{"compound": "vanadium tantalum cobalt silicide VTaCoSi", "space_group": "F-43m", "method": "ML-r2SCAN", "visible light transmittance of a 10 nm film [%]": 17.1}
{"compound": "CuFeGa2Si4", "space_group": "P4/mmm", "method": "ML-r2SCAN", "visible light transmittance of a 10 nm film [%]": 14.0}
{"compound": "Ag4BaCaLaSc", "space_group": "P3m1", "method": "ML-r2SCAN", "visible light transmittance of a 10 nm film [%]": 43.8}
{"compound": "C3Cr5FeGePd", "space_group": "P-4m2", "method": "ML-r2SCAN", "visible light transmittance of a 10 nm film [%]": 22.7}
{"compound": "silver bismuth sulfide Ag2BiS3", "space_group": "R-3", "method": "ML-r2SCAN", "visible light transmittance of a 10 nm film [%]": 46.2}
{"compound": "Mg6GaIn intermetallic", "space_group": "Amm2", "method": "ML-r2SCAN", "visible light transmittance of a 10 nm film [%]": 17.1}
{"compound": "silver palladium telluride Ag3Pd3Te8", "space_group": "I4cm", "method": "ML-r2SCAN+rVV10", "visible light transmittance of a 10 nm film [%]": 31.1}
{"compound": "ScMg6Li6 intermetallic", "space_group": "Immm", "method": "ML-r2SCAN", "visible light transmittance of a 10 nm film [%]": 37.1}
{"compound": "Zr2MoIr intermetallic", "space_group": "P4/mmm", "method": "ML-r2SCAN", "visible light transmittance of a 10 nm film [%]": 19.0}
{"compound": "Mg3TiSn2 intermetallic", "space_group": "Cmmm", "method": "ML-r2SCAN", "visible light transmittance of a 10 nm film [%]": 16.7}
{"compound": "Sc4RhPt2 intermetallic", "space_group": "R-3m", "method": "ML-r2SCAN", "visible light transmittance of a 10 nm film [%]": 36.3}
{"compound": "Ac2PSe", "space_group": "I41/amd", "method": "ML-r2SCAN+rVV10", "visible light transmittance of a 10 nm film [%]": 80.9}